Machine-learning estimates, not calculations

ML-predicted r²SCAN+rVV10 predicts that a film of Sb2Te2Se(0001) on ε-GaSe(0001) has an interfacial work of separation of 0.21 J/m^2.
ML-predicted r²SCAN+rVV10 predicts that P63/mmc Ho(10-10) on Pnma Cr3C(001) has an interfacial work of separation of 3.94 J/m^2.
ML-predicted r²SCAN+rVV10 predicts that a film of Pb2ZrTiO6(100) [perovskite (110)] on Ba2In2O5(100) has an interfacial work of separation of 1.9 J/m^2.
ML-predicted r²SCAN+rVV10 predicts that a film of hexagonal NbN(10-10) on Ag2BaGeS4(110) (remark: this method failed a lab check: work of separation) has an interfacial work of separation of 0.7 J/m^2.